Estimates for ideal, clean interfaces

monoclinic Ni3Sn4(001)/hexagonal NbN(10-11) was studied in ML-predicted r²SCAN+rVV10, where its work of separation (WoS) equals 2.9 J m⁻². Within ML-predicted r²SCAN+rVV10, orthorhombic NiGe(001)/trigonal CaMg2N2(10-11) (remark: this method failed a lab check: work of separation) is found to have a work of separation (WoS) of 1.5 J m⁻². Within ML-predicted r²SCAN+rVV10, Fm-3m Al(111) on Fm-3m SrO(100) (remark: this method failed a lab check: work of separation) is found to have a work of separation (WoS) of 1 J m⁻². Within ML-predicted r²SCAN+rVV10, hexagonal Sr(0001)/orthorhombic RuGa2(010) (remark: this method failed a lab check: work of separation) is found to have a work of separation (WoS) of 2.2 J m⁻². Within ML-predicted r²SCAN+rVV10, rhombohedral Pt3Te4(0001)/rhombohedral MgCN2(01-12) (remark: this method failed a lab check: work of separation) is found to have a work of separation (WoS) of 0.3 J m⁻². Within ML-predicted r²SCAN+rVV10, R-3m HgIn(01-12) on P41212 TeO2(100) (remark: this method failed a lab check: work of separation) is found to have a work of separation (WoS) of 0.8 J m⁻². Within ML-predicted r²SCAN+rVV10, tetragonal Zr3GeO8(101)/cubic Mg2Ge(110) is found to have a work of separation (WoS) of 1.8 J m⁻². Within ML-predicted r²SCAN+rVV10, H-phase Ti2AlN(10-10)/tetragonal MgF2(100) (remark: this method failed a lab check: work of separation) is found to have a work of separation (WoS) of 0.7 J m⁻². hexagonal Nb2AlC(0001)/α-CaF2(110) was studied in ML-predicted r²SCAN+rVV10 (remark: this method failed a lab check: work of separation), where its work of separation (WoS) equals 0.9 J m⁻². Within ML-predicted r²SCAN+rVV10, orthorhombic CoB(001)/cubic NaBr(100) (remark: this method failed a lab check: work of separation) is found to have a work of separation (WoS) of 0.5 J m⁻². Within ML-predicted r²SCAN+rVV10, hexagonal LaCu2(0001)/pyrochlore Bi2Ir2O7(111) is found to have a work of separation (WoS) of 4.1 J m⁻². cubic Ir(111)/monoclinic Nb2O5(100) was studied in ML-predicted r²SCAN+rVV10 (remark: this method failed a lab check: work of separation), where its work of separation (WoS) equals 1.7 J m⁻². Within ML-predicted r²SCAN+rVV10, Pnma LaRhO3(001) on Pnma YScO3(001) is found to have a work of separation (WoS) of 3.6 J m⁻². Fm-3m Pt(110) on Pm-3m HfRu(110) was studied in ML-predicted r²SCAN+rVV10, where its work of separation (WoS) equals 5.1 J m⁻². 3C-Ag(100)/orthorhombic Ag2SeO4(001) was studied in ML-predicted r²SCAN+rVV10 (remark: this method failed a lab check: work of separation), where its work of separation (WoS) equals 1.2 J m⁻². Fm-3m NaBr(100) on Immm Na2PtO2(010) was studied in ML-predicted r²SCAN+rVV10, where its work of separation (WoS) equals 0.6 J m⁻².